Values estimated by a neural network (not first-principles results).

formula; space group; case; method; tensile surface stress averaged over directions [N/m]
triclinic C₆H₇AuN₄; P1̄, No. 2; (0 0 1) face; ML-r²SCAN; 0.1